Machine-learning estimates, not calculations

With surrogate HSE06, we obtain for W on Ga's site next to interstitial Be in wurtzite GaN in P63mc a defect-pair binding energy for W_Ga(+2) + Be_i(+2) → W_Ga–Be_i(+4) of -1.65 eV.

Calculations on a complex of an empty O lattice site and a single N interstitial at nearest-neighbour separation in monoclinic HfO2 with ML-estimated HSE06 yield a binding energy of the pair in charge state -1 of 3.81 eV.

Calculations on a nearest-neighbor pair of an extra, interstitial Al atom and Ge on the Al site in wurtzite AlN with ML-HSE06 yield a complex binding energy, Ge_Al(-1) + Al_i(-1) → Ge_Al–Al_i(-2) of 1.98 eV.

With ML-estimated HSE06, we obtain for the nearest-neighbour pair of an extra Cu atom between lattice sites and W occupying one Sn site in rutile SnO2 in P42/mnm a binding energy with the Fermi level at the valence band's top of -1.53 eV.

Calculations on a complex of Cl substituting for O and one Ag atom in place of a host Ga atom at nearest-neighbour separation in monoclinic Ga2O3 with surrogate HSE06 yield a binding energy for all-neutral constituents of 3.74 eV.

Calculations on interstitial Cu next to interstitial Na in Si-I with estimated HSE06 yield a binding energy (attraction positive) for Cu_i(0) + Na_i(+1) + e⁻ → Cu_i–Na_i(0) of 0.37 eV.

Calculations on a complex of cadmium substituting for silicon and an O_i interstitial in β-Si3N4 with estimated HSE06 yield a binding energy (positive if they attract) (Fermi level at the valence band's top) of 0.99 eV.

With surrogate HSE06, we obtain for W on B's site next to interstitial Co in bulk hexagonal BN a complex binding energy, W_B(+2) + Co_i(+2) → W_B–Co_i(+4) of -1.85 eV.

With ML-predicted HSE06, we obtain for the Te_S-Ti_Mo pair in bulk 2H-MoS2 a binding energy when E_F lies at mid-gap of 0.13 eV.

With estimated HSE06, we obtain for Re on Hf's site next to Ti on Zr's site in HfZrO4 in Pc (an ordered alloy) an association energy for Re_Hf(+3) + Ti_Zr(+1) → Re_Hf–Ti_Zr(+4) of -0.1 eV.

Calculations on the first-neighbour pair formed by Be at a site normally held by Ga and a single Ti atom replacing Ga in cubic GaAs with ML-predicted HSE06 yield a binding energy associated with Be_Ga(-1) + Ti_Ga(+1) → Be_Ga–Ti_Ga(0) of 0.28 eV.

With ML-predicted HSE06, we obtain for C on La's site next to Ga on La's site in A-type La2O3 a binding energy (positive if they attract) (C_La(+2) + Ga_La(+1) → C_La–Ga_La(+3)) of 0.71 eV.